Machine-learning estimates for materials that may not exist (not first-principles results)

1. Sc2VO3 (space group C2/m): ML-r2SCAN+U maximum local magnetic moment 2.11 μ_B
2. Y12Co6Sb (space group Im-3): ML-DFT-r2SCAN maximum local magnetic moment 1.10 μ_B